Estimates, from a fitted model

Columns: ML-estimated band gap [eV]; ML-estimated incompressibility [GPa]; ML-estimated static dielectric constant; ML-estimated total thermal conductivity [W/(m K)]; ML-estimated Debye temperature [K]
ErH₂Cl₀.₉₆F₀.₀₄O₂: 6.14, 69, 10, 1.82, 362
Ta2SO6: 3.40, 90, 23, 3.30, 340
LuAg0.97Cu0.03O2: 3.66, 130, 10, 5.2, 270
CsNb₃S₂O₁₂: 3.45, 47, 28, 1.86, 331
ClFe2Se7Tb3: 0.82, 62, 18, 1.04, 227
SrZr2CdSiSe8: 1.76, 42, 19, 0.54, 215
Cs₃Sb₀.₁₂Er₁.₈₈Br₉: 4.28, 15, 8.0, 0.444, 130
KGeBiSe₄: 1.45, 19, 21, 0.58, 161